These calculated values have been blurred a little, so none is exact

{"compound": "zinc-blende InP", "space_group": "F-43m", "system": "Be on In's site next to Be on In's site", "method": "approximate HSE06", "remark": "the host may rearrange around Be_In–Be_In(0)", "stabilization energy of the pair in Be_In(-1) + Be_In(-1) + 2 h⁺ → Be_In–Be_In(0) [eV]": 0.49}
{"compound": "alpha-Al2O3", "system": "nearest-neighbor pair of a zirconium atom occupying an aluminum site and a fluorine atom occupying an oxygen site", "method": "approximate HSE06", "binding energy of the complex formed via F_O(+1) + Zr_Al(-1) → F_O–Zr_Al(0) [eV]": 1.26}
{"compound": "silicon", "system": "complex of Ge at a Si site and Zn in place of one Si atom", "method": "approximate HSE06", "binding energy (positive if they attract) (Ge_Si(0) + Zn_Si(-2) → Ge_Si–Zn_Si(-2)) [eV]": -0.07}
{"compound": "monoclinic HfO2", "system": "Sn replacing a Hf atom next to interstitial H", "method": "approximate HSE06", "binding energy (positive if they attract) (Sn_Hf(0) + H_i(-1) → Sn_Hf–H_i(-1)) [eV]": -0.01}
{"compound": "AlN", "system": "diffusing B interstitials in the -1 charge state, wurtzite, unpaired electrons: 2", "method": "approximate r2SCAN", "remark": "If the spin changes on the way, to 0 unpaired electrons, the barrier in r2SCAN could be as low as 0.70 eV; In HSE06 the form with 0 unpaired electrons is 0.08 eV lower, and its own barrier is 0.64 eV", "migration barrier (within the (0 0 1) plane) [eV]": 1.95}
{"compound": "wurtzite GaN", "system": "Zn_Ga substitutional defect and a single Ca atom replacing Ga on neighbouring sites", "method": "approximate HSE06", "remark": "the host may rearrange around Ca_Ga–Zn_Ga(+1)", "transition level above valence band (+1/-1) [eV]": -0.13}
{"compound": "bulk 2H-MoS2", "system": "complex of N replacing a S atom and O on the S site", "method": "approximate HSE06", "remark": "N_S–O_S(0) has its parts in two layers", "binding energy with pair and constituents neutral [eV]": -0.44}
{"compound": "4H-SiC", "space_group": "P63mc", "system": "B on Si's site next to O on C's site", "method": "approximate HSE06", "energy gain upon B_Si(-1) + O_C(+2) → B_Si–O_C(+1) [eV]": 2.4}
{"compound": "monoclinic ZrO2", "system": "vacant O site beside an O vacancy", "method": "approximate HSE06", "ε(+2/+1) above the valence band maximum [eV]": 3.95}
{"compound": "α-quartz SiO2", "system": "gallium at a silicon site paired with a Na_i interstitial", "method": "approximate HSE06", "remark": "the host may rearrange around Ga_Si–Na_i(-2); Ga_Si–Na_i(-2) may not be converged; some electrons of Ga_Si–Na_i(-2) may be the host's own; the host may rearrange around Na_i(-1)", "energy gain upon Ga_Si(-1) + Na_i(-1) → Ga_Si–Na_i(-2) [eV]": 0.95}
{"compound": "BAs", "space_group": "F-43m", "system": "Co migration by the interstitial mechanism, zinc-blende, charge +1, unpaired electrons: 2", "method": "approximate r2SCAN", "migration energy (in all three dimensions) [eV]": 2.97}
{"compound": "CaF2", "space_group": "Fm-3m", "system": "O on F's site next to interstitial F", "method": "approximate HSE06", "binding energy (attraction positive) for O_F(0) + F_i(-1) → O_F–F_i(-1) [eV]": -0.04}
{"compound": "rhombohedral LaAlO3", "system": "N-on-O substitution and Sr substituting for La side by side", "method": "approximate HSE06", "energy released by the reaction N_O(+4) + Sr_La(-1) → N_O–Sr_La(+3) [eV]": 0.82}
{"compound": "C", "space_group": "Fd-3m", "system": "nitrogen on the carbon site", "method": "approximate HSE06", "thermodynamic charge transition level (0/-1) from the valence band [eV]": 4.09}
{"compound": "β-Ga2O3", "space_group": "C2/m", "system": "C_O-F_O pair", "method": "approximate HSE06", "remark": "the host may rearrange around C_O–F_O(+3); the host may rearrange around C_O(+2)", "binding energy of the pair in charge state +3 [eV]": -0.34}
{"compound": "InGaZnO4", "space_group": "P2/m", "system": "O at an interstitial site in the first coordination shell of one Al atom in place of a host Zn atom, an ordered alloy", "method": "approximate HSE06", "(+1/-1) level measured from the valence band maximum [eV]": 1.86}